Surrogate-model predictions for known or invented materials (not first-principles results):

Calculations on hafnium titanium molybdenum sulfide (Hf2TiMo30S42) (space group P63/m, #176) with ML-r2SCAN yield a G-modulus of 38.1 GPa.

With ML-HSE06, we obtain for a-La0.41Al0.38Si0.21O1.605 (remark: a learned potential made the glass) a predicted band gap including tail states of 5.44 eV.

With ML-HSE06, we obtain for a sulfur-on-cadmium antisite defect in cadmium mercury sulfide (Cd4HgS5) (space group I-4, #82) (remark: further charges may be stable) an E(0/+) - E_VBM of 0.72 eV.

With ML-PBEsol, we obtain for the (10-13) surface of cesium platinum boride (CsPt3B) (space group P6/mmm, #191) a surface energy γ of 0.80 J/m2.

Calculations on CuTeCl5 (space group P-1, #2) with ML-r²SCAN+U+rVV10 yield an electron effective mass of 1.46 m0.

Calculations on gallium on the magnesium site in Cu2MgSiSe2S2 (space group Fmm2, #42) with ML-HSE06 (remark: further charges may be stable) yield an E(0/+) - E_VBM of 1.55 eV.

With ML-r²SCAN+rVV10 with HSE06 band edges, we obtain for VSe2/1L PtSe2 (remark: this method failed a lab check) a barrier height ΦBn of 1.00 eV.

Calculations on W and Y on each other's sites in yttrium tungsten germanide (Y3WGe7) (space group Cmcm, #63) (charge: 0) with ML-r2SCAN yield an E_f (close antisite pair) of 2.71 eV.